At the ML-DFT-r2SCAN level, Cr3 Mn9 Si4 Ti8 (space group No. 25) shows an energy of the lowest non-ferromagnetic order relative to the ferromagnetic state of -45 meV per magnetic atom.
According to ML-r²SCAN + spin-orbit coupling, K3 Na1 Se2 (space group No. 72) has a conduction-electron spin splitting of 0.0 meV.
According to ML-DFT-r2SCAN, C3 Fe4 Ga3 La6 Ti2 (space group No. 123) has an elastic tensor component C13 of 39 GPa.
At the ML-DFT-r2SCAN level, Cr6 Ga1 Mn5 (space group No. 71) shows a largest sphere-integrated spin magnetic moment of 3.63 Bohr magnetons.
At the ML-DFT-r2SCAN level, PdCu4Ni (space group F-43m) shows a bulk modulus (K) of 175 GPa.
At the ML-r²SCAN+U level, Ba1 Cu4 O17 P4 Zr1 (space group No. 90) shows a paramagnetic Curie temperature θp of -18 K.
At the ML-DFT-HSE06 level, C3 Hg1 K1 N3 S3 (space group No. 11) shows an estimated direct gap Eg,dir with spin-orbit coupling included of 3.32 eV.
According to ML-DFT-r2SCAN, Hf3 In1 N2 (space group No. 5) has a Poisson ratio of 0.247.
At the ML-DFT-r2SCAN level, Pr2Pt3AgSi4 (space group P-4m2) shows an energy of the lowest plasmon mode of 16.3 eV.
At the ML-DFT-r2SCAN level, YAu (space group Pm-3m) shows a N(EF) of 0.483 per eV per atom.
At the ML-r²SCAN+rVV10 level, C4H5N9Sn (space group P21/c) shows a valence-band separation Ev1 − Ev2 of 0.000 eV.
According to ML-r²SCAN+rVV10, Pmn21 AgCu2PS4(010) on R-3m LaCuO2(01-12) has a dipole-induced potential shift at the interface of 1.01 eV.
According to ML-DFT-r2SCAN, Ge1 In3 Pt2 Rh2 (space group No. 8) has an unscreened Drude ħω_p of 4.55 eV.
At the ML-r²SCAN+U shifted to the HSE06 gap level, Ca2 O3 V1 (space group No. 119) shows a double refraction for 589 nm light of 0.041.
At the ML-DFT-r2SCAN level, Ag1 Co2 Zr1 (space group No. 123) shows a magnetisation μ0M of 0.193 T.
According to ML-r²SCAN + spin-orbit coupling, C14H14N4S2 (space group No. 14) has a conduction-electron spin splitting of 0.0 meV.
According to ML-DFT-HSE06, Al1 O4 Rb1 Ti1 (space group No. 33) has an estimated band-gap energy (incl. SOC) of 6.15 eV.
At the ML-DFT-r2SCAN level, SrLaPd2Ge4 (space group Amm2) shows an elastic tensor component C66 of 35.0 GPa.
According to ML-r²SCAN+rVV10 and HSE06, HgSb2F12 (space group P-1) has a frequency of the highest polar LO mode of 714 cm-1.
At the ML-DFT-r2SCAN level, Ag1 Cu2 Ga1 S4 (space group No. 121) shows a heat of formation with spin-orbit effects included of -0.45 eV atom⁻¹.
At the ML-DFT-r2SCAN level, YIr2In7 (space group I4/mmm) shows a λ at the reflectance dip of 501 nm.
At the ML-r²SCAN shifted to the HSE06 gap level, tricalcium orthophosphate (Ca3(PO4)2) (space group No. 12) shows a photon energy hν at the 1 per micron onset of direct absorption of 7.64 eV.
According to ML-DFT-r2SCAN, O12 W1 Y6 (space group No. 15) (temp. 300 K) has a phonon thermal conductivity (κph) of 4.3 W/(m·K).
At the ML-DFT-PBEsol level, In2IrO5 (space group Cc) shows a modulus of elasticity in tension of 176 GPa.